Values estimated by a neural network for known or invented materials (not calculations):

ML-r²SCAN gives Cr<sub>3</sub>O<sub>12</sub>Y<sub>2</sub> (R-3) a hole effective mass along [001] of 16.7 m0.
ML-r²SCAN gives F<sub>2</sub>La<sub>3</sub>NbO<sub>4</sub>Se<sub>2</sub> (Pnma) a hole effective mass along [001] of 3.8 m0.
ML-r2SCAN+rVV10 predicts that Cl<sub>3</sub>La (P6<sub>3</sub>/m) has a hole effective mass along [001] of 1.38 m0.
ML-r²SCAN predicts that AlCOY (R-3m) has a hole effective mass along [001] of 6.5 m0.
ML-r2SCAN+U gives F<sub>12</sub>Fr<sub>2</sub>Mn<sub>2</sub>RbV (C2/c) a hole effective mass along [001] of 4.5 m0.
ML-r2SCAN+U gives CoNaO<sub>9</sub>P<sub>3</sub> (R-3m) a hole effective mass along [001] of 12.2 m0.
ML-r2SCAN+U gives K<sub>2</sub>O<sub>12</sub>PtV<sub>4</sub> (P2<sub>1</sub>/c) a hole effective mass along [001] of 4.2 m0.
ML-r²SCAN gives Ra5V4O15 (P-3m1) a hole effective mass along [001] of 9.1 m0.
ML-r²SCAN gives SrAlInS4 (C2/m) a hole effective mass along [001] of 1.49 m0.
ML-r²SCAN gives LuHfTaO6 (Cm) a hole effective mass along [001] of 2.09 m0.
ML-r2SCAN+rVV10 predicts that Sr12H10Co2O11Te2 (C2/c) has a hole effective mass along [001] of 13.3 m0.
ML-r²SCAN gives BK<sub>2</sub>O<sub>3</sub>Rb (Pmmn) a hole effective mass along [001] of 9.0 m0.